These calculated values have been blurred a little, so none is exact

{"compound": "polar orthorhombic HfO2", "space_group": "Pca21", "system": "C at an O site next to Y on the Hf site", "method": "approximate HSE06", "remark": "the host may rearrange around C_O–Y_Hf(+5); C_O–Y_Hf(+5) may not be converged; the host may rearrange around C_O(+6); C_O(+6) may not be converged", "energy gain upon C_O(+6) + Y_Hf(-1) → C_O–Y_Hf(+5) [eV]": 0.8}
{"compound": "4H-SiC", "system": "arsenic at a silicon site next to substitutional oxygen on the carbon sublattice", "method": "approximate HSE06", "binding energy of the neutral pair [eV]": 2.37}
{"compound": "α-Al2O3", "system": "C occupying one Al site and C at a site normally held by Al side by side", "method": "approximate HSE06", "fixed-charge binding energy for C_Al(-1) + C_Al(-1) → C_Al–C_Al(-2) [eV]": 4.61}